# Learned estimates of DFT results for materials that may not exist (not simulated directly)

ML-r²SCAN+rVV10 predicts that a (10-12)-oriented surface of ZrSi (zirconium monosilicide) (P63/mmc, hexagonal) has a work function of 3.78 eV.